ML estimates (not calculations)

Formula, Symmetry, System, Theory, Remark, Result
Cs2La2CeSe4S2, "P-1, No. 2", -, ML-HSE06, -, predicted electronic band gap 2.03 eV
Sr7Al3N2, Cmmm, (010) surface, ML-r2SCAN, -, workfunction 2.89 eV
CsLuO2, "R-3m, No. 166", -, ML-HSE06, -, static dielectric constant ε0 17.6
Zr-terminated SrZrO3 (101) with a Cu (001) overlayer, -, -, ML-r²SCAN+rVV10, this method failed a lab check, W_sep 1.32 J/m^2
Mn2OAs, "P63/mmc, No. 194", "neutral oxygen vacancy, O-rich", ML-r2SCAN, -, ΔEf 3.52 eV
M'-fergusonite holmium tantalate, -, titanium-on-tantalum substitution, ML-r²SCAN with HSE06 band edges, further charges may be stable; 4f levels left out, acceptor ionization energy (0/-) 1.07 eV
LaLiSnTe3, "Cmcm, No. 63", -, ML-r²SCAN+rVV10, -, electron band mass 0.44 m₀
interface of PbTiO3 with Y0.5La0.5ScO3 grown on KTaO3(001), -, -, an ML model of a dielectric-dependent hybrid + SOC, this method failed a lab check, valence band offset of PbTiO3 with respect to La0.5Y0.5ScO3 1.10 eV
Zr7Mn15Ge16, I4/mmm, -, ML-r2SCAN, -, shear modulus 80 GPa
Pb4MnSb3O13, Cm, -, ML-r²SCAN+U, -, bulk modulus K 127 GPa
CuSc2O4, I41/amd, (110) surface, ML-r²SCAN+U, -, valence band maximum below the vacuum level 5.63 eV
aluminum titanate (Al2TiO5), "Cmcm, No. 63", "zinc-on-aluminum substitution, in the growth that favours it most", ML-r²SCAN with HSE06 band edges, further charges may be stable, formation energy with the Fermi level at midgap 0.94 eV
HgMoAs2Se2, "P3m1, No. 156", (0001) surface, ML-r2SCAN, -, surface energy γ 0.08 J/m^2
Ti2AlN on AlN(0001), -, -, ML-r2SCAN, -, specific interface energy γi -0.46 J/m^2
Mg4As2O, "P42/nmc, No. 137", (1 1 6) surface, ML-r²SCAN+rVV10, -, surface energy γ 0.98 J/m^2
Y8ZnFe2, "C2/m, No. 12", -, ML-r2SCAN, -, heat of formation 0.04 eV atom⁻¹